Machine-learning estimates for materials that may not exist.

ML-DFT-HSE06 run on Ca2MgV2O8·2H2O (P-1) finished: high-frequency dielectric constant ε∞ = 3.17
ML-DFT-r2SCAN run on S3Sb2 (R-3m) finished: high-frequency dielectric constant ε∞ = 16.1
ML-DFT-r2SCAN run on Cu3K3P2S8 (P1) finished: high-frequency dielectric constant ε∞ = 4.75
ML-DFT-r2SCAN run on tetragonal NdO4V finished: high-frequency dielectric constant ε∞ = 3.88
ML-DFT-r2SCAN run on BeGaPSe (R3m) finished: electronic dielectric permittivity εel (r2SCAN meta-GGA) = 7.36
ML-DFT-HSE06 run on P2Si6Zn (P-4) finished: high-frequency dielectric constant ε∞ = 11.1
ML-DFT-r2SCAN run on K12PtPbO10 (I4mm) finished: high-frequency dielectric constant ε∞ = 3.20
ML-DFT-r2SCAN run on HgB2Te4 (P212121) finished: electronic dielectric permittivity εel (r2SCAN meta-GGA) = 10.5
ML-DFT-r2SCAN run on Br4N3Sb (P21/c) finished: electronic dielectric permittivity εel (r2SCAN meta-GGA) = 3.46
ML-DFT-r2SCAN run on HgMn4Se5 (P-43n) finished: electronic dielectric permittivity εel (r2SCAN meta-GGA) = 6.66
ML-DFT-r2SCAN run on Al4Ca6O15Sc2 (P2/c) finished: electronic dielectric permittivity εel (r2SCAN meta-GGA) = 3.34
ML-r²SCAN and r²SCAN+rVV10 run on F8Ir2Ni (C2/m) finished: high-frequency dielectric constant ε∞ = 3.94